Machine-learning estimates, not calculations

Crystal & Theory & Remark & Work of separation [J/m2] \\
\hline
P63/mmc CuS(0001) on Imm2 Cu2GeTe3(101) & surrogate r2SCAN+rVV10 & - & 1.1 \\
film of PtSi(100) (Pnma) on Mg3Nb6O11(0001) (P-3m1) & surrogate r2SCAN+rVV10 & this method failed a lab check: work of separation & 1.8 \\
film of LaGa2(10-11) (P6/mmm) on Rh2S3(100) (Pbcn) & surrogate r2SCAN+rVV10 & this method failed a lab check: work of separation & 2 \\
film of Ta5B6(010) (Cmmm) on Ag(110) (Fm-3m) & surrogate r2SCAN+rVV10 & - & 2.3 \\
Mg(0001)/TaN(001) (rock salt structure) stack & surrogate r2SCAN+rVV10 & this method has passed no lab check, and failed one on pairs that react & 1.4 \\
film of PdGe(101) (Pnma) on SrMg(100) (Pm-3m) & surrogate r2SCAN+rVV10 & - & 2.2 \\
film of PdCoO2(0001) (R-3m) on HfRu(100) (Pm-3m) & surrogate r2SCAN+rVV10 & - & 6.6 \\
P63/mmc LaSeF(10-12) on P4/nmm LaOF(101) & surrogate r2SCAN+rVV10 & - & 1 \\
film of FeAl6(111) (Cmcm) on YbPd(110) (Pm-3m) & surrogate r2SCAN+rVV10 & - & 2.5 \\
film of ZrTe(10-11) (P-6m2) on IrF3(10-14) (R-3c) & surrogate r2SCAN+rVV10 & this method failed a lab check: work of separation & 4.7 \\
film of HfB2(0001) (P6/mmm) on MgCl2(0001) (P-3m1) & surrogate r2SCAN+rVV10 & this method failed a lab check: work of separation & 0.4 \\
film of Co2Si(100) (Pnma) on Ti5Te4(110) (I4/m) & surrogate r2SCAN+rVV10 & - & 2.7 \\
CuPd(110)/Mo-terminated Mo2B(001) (CuAl2 type) stack & surrogate r2SCAN+rVV10 & this method has passed no lab check, and failed one on pairs that react & 4.4 \\
film of Hf2N2S(0001) (P-3m1) on Ba2ZnN2(101) (I4/mmm) & surrogate r2SCAN+rVV10 & - & 0.6 \\
film of Y3TaO7(010) (C2221) on ZrO2(100) (Pca21) & surrogate r2SCAN+rVV10 & - & 2.1 \\
I4/mmm Ca4As2O(101) on Fm-3m LiI(100) & surrogate r2SCAN+rVV10 & - & 0.7 \\